Predictions of a model fitted to DFT for materials that may not exist (not simulated directly)

junction between AlP0.1875As0.8125 and Ge grown on GaAs(001) / ML-HSE06 + SOC (remark: this method failed a lab check) / ΔEc (Ge relative to AlAs0.8125P0.1875) 0.1 eV
Mn12Cr4O7 in P-31m, trigonal / ML-DFT-r2SCAN / bulk modulus K 108 GPa
La3CuGeS7 in P1, triclinic / ML-DFT-r2SCAN / static εr 16
Zn9PBr6N2Cl3 in Pm, monoclinic / ML-r2SCAN+rVV10 / effective mass of electrons 0.3 m_e